ML estimates for materials that may not exist (not first-principles results):

| Compound | Space group | System | Theory | Result |
|---|---|---|---|---|
| B2HoKS6 | R-3 | - | ML-r²SCAN | vib. free energy (600 K) -111 meV/atom |
| C10H14Cl2N2O2Ti | P-1 | - | ML-r2SCAN+SOC | conduction band spin-splitting energy 0.0 meV |
| Cu3Ga5Mo5Zr2 | Pmmn | - | ML-r²SCAN | spin polarization at the Fermi level 0 % |
| InxGa1−xAs (x = 0.0625)/In0.0625Ga0.9375As0.0625P0.9375 heterojunction on In0.8125Ga0.1875As0.3125P0.6875(110) | - | - | ML-HSE06+SOC | estimated Eg(In0.0625Ga0.9375As) 0.59 eV |
| FeMnO12Ta4 | Cmmm | - | ML-r2SCAN+U shifted to the HSE06 gap | refractive index for 589 nm light polarised parallel to the c-axis 2.33 |
| P14Rh36Sn7Sr6 | R3 | - | ML-r²SCAN | E_coh 5.12 eV/atom |
| stannite-type CuInSe4Zn2 | - | at 300 K | ML-r²SCAN | lattice contribution to the thermal conductivity 8.5 W/(m K) |
| Cs2S4Zn3 | Fmmm | - | ML-r²SCAN | Debye velocity 2.25 km/s |